These calculated values have been blurred a little, so none is exact

approximate HSE06 predicts that Pt on Si's site next to interstitial C in silicon (remark: Pt_Si–C_i(0) can rearrange into a lower defect; the host may rearrange around Pt_Si–C_i(0); Pt_Si–C_i can rearrange into a lower defect) has a binding energy (positive if they attract) (Pt_Si(0) + C_i(0) → Pt_Si–C_i(0)) of 1.65 eV. approximate HSE06 gives one Fe atom in place of a host Ga atom next to one Ca atom in place of a host Ga atom in beta-Ga2O3 a binding energy (positive if they attract) (Ca_Ga(-1) + Fe_Ga(0) → Ca_Ga–Fe_Ga(-1)) of 0.1 eV.